Machine-learning estimates, not calculations

With estimated r2SCAN+rVV10, we obtain for hexagonal CdSe(10-10) on top of orthorhombic Ca2Si(100) an ideal work of separation of 1.27 J/m2.
Calculations on I4/mmm SrGa4(103) on Pm-3m LaMg(100) with estimated r2SCAN+rVV10 yield an ideal work of separation of 1.93 J/m2.
With estimated r2SCAN+rVV10, we obtain for cubic V3Sb(110) on top of D022 NbGa3(112) an ideal work of separation of 4.2 J/m2.
With estimated r2SCAN+rVV10, we obtain for α-Pt2Si(100) on top of hexagonal NbN(10-11) an ideal work of separation of 3.52 J/m2.
With estimated r2SCAN+rVV10, we obtain for La(111) bonded to CeO2(110) (fluorite type) (remark: this method failed a lab check: a work of adhesion's change between two substrates) an ideal work of separation of 2.62 J/m2.
Calculations on tetragonal ZnGa2S4(100) on top of rhombohedral CdCN2(01-12) with estimated r2SCAN+rVV10 yield an ideal work of separation of 0.35 J/m2.
Calculations on CoAl(110) bonded to AlPO4(10−12) (berlinite type) with estimated r2SCAN+rVV10 (remark: this method failed a lab check: a work of adhesion's change between two substrates) yield an ideal work of separation of 0.78 J/m2.
Calculations on cubic GaP(100) on top of monoclinic La2Si2O7(011) with estimated r2SCAN+rVV10 yield an ideal work of separation of 1.36 J/m2.
With estimated r2SCAN+rVV10, we obtain for bcc Cr(111) on top of cubic BeSe(110) (remark: this method failed a lab check: work of separation) an ideal work of separation of 1.25 J/m2.
Calculations on α-Ti3SiC2(0001) on top of tetragonal CoSn2(100) with estimated r2SCAN+rVV10 yield an ideal work of separation of 3.08 J/m2.
Calculations on cubic TmAu(110) on top of trigonal GeO2(10-11) with estimated r2SCAN+rVV10 (remark: this method failed a lab check: work of separation) yield an ideal work of separation of 3.02 J/m2.
With estimated r2SCAN+rVV10, we obtain for cubic LaPb3(100) on top of Pu2C3-type Y2C3(110) an ideal work of separation of 1.82 J/m2.